crystal & theory & remark & tensile modulus [GPa] \\
\hline
amorphous Sn51Te23Se26 & ML-r2SCAN+rVV10 & a learned potential made the glass & 27.0 \\
amorphous Zn37Ge31In17Cu15 oxide & ML-r2SCAN+rVV10 & a learned potential made the glass & 85 \\